compound; space group; case; theory; remark; ionization energy [eV]
CaMg4S5; No. 12; (001) slab, from the bulk band edges; ML-r2SCAN+rVV10; -; 5.51
Mg2PN3; P-1; (110) surface, from the bulk band edges; ML-r²SCAN; -; 4.90
LaTa3N6; No. 11; (001) slab, from the bulk band edges; ML-r²SCAN; -; 4.39
Ba2RhTaO6; P63/mmc; (20-23) surface, from the bulk band edges; ML-HSE; -; 5.44
Pr3NbO7; No. 63; (021) slab, from the bulk band edges; ML-HSE; 4f levels left out; 6.88
CuC4Li2H4Cl2; C2/m; (100) surface, from the bulk band edges; ML-HSE; -; 5.88
HgCdS2; P-4m2; (001) surface, from the bulk band edges; ML-HSE; -; 6.12
ordered Mg0.75Zn0.25O; No. 123; (111) slab, from the bulk band edges; ML-HSE; -; 5.52